Learned estimates of DFT results for real and hypothetical materials:

With ML-DFT (r2SCAN), we obtain for a solid solution of calcium in platinum at a temperature of 750 K a free energy of segregation to grain boundaries of -0.8 eV. With ML-DFT (r2SCAN), we obtain for Zn2MnGe (Fm-3m) (remark: without LO-TO splitting) a highest zone-center phonon frequency of 206 cm⁻¹. With ML-HSE06+D3, we obtain for Ag4PbMg2SnS8 (P-4) an estimated band gap of 1.2 eV. With an ML model of a learned potential, we obtain for P–Sr–Ta–Mg–O glass (15.9 at.% P, 10.4 at.% Sr, 4.5 at.% Ta, 3.8 at.% Mg and 65.3 at.% O) a density of 4.1 g/cm³. With ML-DFT (r2SCAN), we obtain for the (10-2) facet of AgSrS2O8 (P-1, no. 2) (from the bulk band edges) an ionization potential of 7.4 eV. With ML-r²SCAN+U, we obtain for SrCo2O4 (P21/m) a shear modulus of 83 GPa. Calculations on Se_{i} migration in Nb12Zr8C15Se5 (P-4n2, no. 118) (path: the easiest) with ML-r²SCAN on a learned potential's paths yield a migration barrier of 1.1 eV. With ML-r²SCAN+rVV10, we obtain for In–Ga–Zn–Sn–O glass (23.5 at.% In, 7.7 at.% Ga, 6.1 at.% Zn, 3.2 at.% Sn and 59.4 at.% O) (remark: a learned potential made the glass) a formation energy of -1.8 eV/atom.